Task: estimate the ML-r²SCAN result for HfPt3Zn [#123].
Answer: highest plasma frequency 4.70 eV

Task: estimate the ML-r²SCAN result for Ag5NiP6 [#65].
Answer: highest plasma frequency 4.89 eV

Q: What does ML-r²SCAN give for Ga3In2 [#71]?
A: The highest plasma frequency is 9.69 eV.

Q: What does ML-r²SCAN give for Au2Mn3 [#166]?
A: The highest plasma frequency is 4.07 eV.

Q: What does ML-r²SCAN give for Al2MoPt7Rh3Ta [#187]?
A: The highest plasma frequency is 3.22 eV.

Task: estimate the ML-r²SCAN result for Fe2NiRh4Zn [#123].
Answer: highest plasma frequency 5.00 eV

Task: estimate the ML-r²SCAN result for Si2SrZr2 [#11].
Answer: highest plasma frequency 2.38 eV

Q: What does ML-r²SCAN give for Au3InLa3Zn2 [#38]?
A: The highest plasma frequency is 4.23 eV.